Predictions of a model fitted to DFT for real and hypothetical materials

GdBiTe3 (P21/m) by ML-r²SCAN+U+rVV10 -> E_f -0.91 eV/atom
BaYPd2 (Amm2) by ML-r²SCAN -> E_f -0.68 eV/atom